Q: What does ML-r²SCAN+rVV10 give for FeB-type titanium monosilicide (001) covered by iron(110) (remark: this method failed a lab check)?
A: The work of interfacial separation per unit area is 3.7 J m⁻².

Task: estimate the ML-DFT (r2SCAN) result for tetragonal Y2Ni3IrSi4 (P4mm, No. 99).
Answer: plasma frequency ωp 4.4 eV

Q: What does ML-DFT (r2SCAN) give for the (010) surface of Sr2RuIrSe6 (C2/m)?
A: The E_vac − EF is 4.4 eV.

Task: estimate the ML-hybrid DFT (HSE06) result for chlorine incorporated on the oxygen sublattice (Cl(O)) in tetragonal TiSnO4 (I41md, No. 109) (remark: further charges may be stable).
Answer: E(1+/0) - E_VBM 3.2 eV

Task: estimate the ML-r²SCAN+rVV10 result for triclinic RaMg12Hg3Se18(010) (P-1, No. 2).
Answer: specific surface energy 0.5 J m⁻²

Q: What does ML-DFT (r2SCAN) give for Co2GeSi (P21)?
A: The bulk resistivity at room temperature is 42 uOhm cm.

Task: estimate the ML-DFT (r2SCAN) result for Rb2LiVO4 (Cmc21).
Answer: αV/3 at 300 K 24 ×10⁻⁶ K⁻¹

Q: What does ML-r²SCAN+rVV10 give for ζ-Fe2N-type ditungsten carbide (111) covered by rhodium(001) (remark: this method failed a lab check)?
A: The work of interfacial separation per unit area is 4.7 J m⁻².